Approximate values from a learned model for materials that may not exist (not simulated directly).

We ran ML-r2SCAN meta-GGA on ordered Hf0.5Zr2.5Si2 [P4/m] and found that its plasma energy is 3.27 eV.

We ran ML-r²SCAN, from the Fermi surface on In3MgSc2 [Cmmm] and found that its average unscreened plasma frequency is 4.05 eV.

We ran ML-r2SCAN meta-GGA on ZrTiSnC [P-3m1] and found that its plasma energy is 4.21 eV.

When Zr8C4B3 [C2/m] is calculated with ML-r2SCAN meta-GGA, the plasma energy is 2.73 eV.